CsClF4 in Immm, orthorhombic by ML-DFT-r2SCAN → electron effective mass along c 4.0 m_0
InN2 in Pa-3, cubic by ML-DFT-r2SCAN → R(650 nm) 22.9 %
RuNi5Pd2 in I4/mmm by ML-DFT-r2SCAN → 44 component of the elastic stiffness tensor in Voigt notation 120.3 GPa
CaBi4Zn5 in P4/mmm, tetragonal by ML-DFT-r2SCAN → compressional wave velocity 2.93 km/s
Mn3VSe4 (100) in P-43m, cubic by ML-r2SCAN+rVV10 → tensile surface stress τ averaged over in-plane directions -0.09 N/m
Hg5W18O54 in P-62m, hexagonal by ML-DFT-r2SCAN → square root of the mean-square Fermi velocity 5.89 ×10⁵ m/s
ScAl7P8 (11-22) in P3m1, trigonal by ML-r2SCAN+rVV10 → predicted E_g(surface) 1.47 eV
FeCoNi2Au2 in P-4m2, tetragonal by ML-DFT-r2SCAN → largest atom-resolved magnetic moment 3.10 Bohr magnetons
Sr7La4Zn7Cu2 in P3m1, trigonal by ML-DFT-r2SCAN → Debye characteristic temperature 187 K
Ba8NiAg2 in C2/m by ML-r2SCAN+rVV10 → cohesion energy calculated with SO coupling 2.66 eV/atom
EuRuGa (001) in Pnma, orthorhombic by ML-DFT-r2SCAN → tensile surface stress τ averaged over in-plane directions 1.22 N/m
Y5CS5 in C2/m, monoclinic by ML-DFT-r2SCAN → 66 component of the elastic stiffness tensor in Voigt notation 46.3 GPa
KIn4Br5 in I4/m by ML-r2SCAN+rVV10 shifted to the HSE06 gap → theoretical maximum power conversion efficiency of a 0.5 μm thick solar cell from direct absorption 19.2 %
Ti6ZnBi in P-6m2 by ML-DFT-r2SCAN → imaginary part of the dielectric function at 633 nm 22.9
YCo10Si6B3 in C2/m, monoclinic by ML-DFT-r2SCAN → negative ratio of transverse to axial strain 0.252
BaZn2N2 in I41/amd, tetragonal by ML-r2SCAN+SOC → linear-in-k valence-band spin-splitting parameter 0.0000 eV Å
K2GeP4S12 in I-4, tetragonal by ML-DFT-r2SCAN → maximum k_t² 2.76 %
BaCa3Mg4Ti8Ge8 in P-6m2, hexagonal by ML-DFT-r2SCAN → 33 component of the elastic stiffness tensor in Voigt notation 112 GPa
SrKPdGa2 in I-4m2, tetragonal by ML-DFT-r2SCAN → DOS at E_F with SOC 0.566 per eV per atom
CaMg2As2 in P-3m1, trigonal, Mn_{Mg}, growth conditions most conducive to defect formation by ML-r2SCAN with HSE06 band edges (remark: further charges may be stable) → ΔE_f(q = +2) with the Fermi energy at the VBM 0.47 eV
Pr2NbSbO8 in I-4m2 by ML-r2SCAN shifted to the HSE06 gap → optical birefringence at 589 nm 0.071
Si10H12Br6N4O in Fdd2, orthorhombic by ML-r2SCAN+rVV10 shifted to the HSE06 gap → threshold energy for direct absorption of 1 per micrometer 4.19 eV
La3Cu4As4O2 in I4/mmm, tetragonal by ML-DFT-r2SCAN → total density of states (TDOS) at E_F 0.247 per eV per atom
In–Si–O glass (19 at.% In, 17.5 at.% Si and 63.5 at.% O) by ML-r2SCAN+rVV10 (remark: a learned potential made the glass) → mean number of nearest neighbours around a cation 4.80